Predictions of a model fitted to DFT for known or invented materials (not first-principles results)

When a (100)-oriented monoclinic Sb2TeO8 surface [No. 14] is calculated with ML-DFT (r2SCAN), the ionization potential is 8.0 eV.

We ran ML-r²SCAN+rVV10 on a (011)-oriented monoclinic sodium tetrabromogallate surface [No. 14] and found that its ionization potential is 7.4 eV.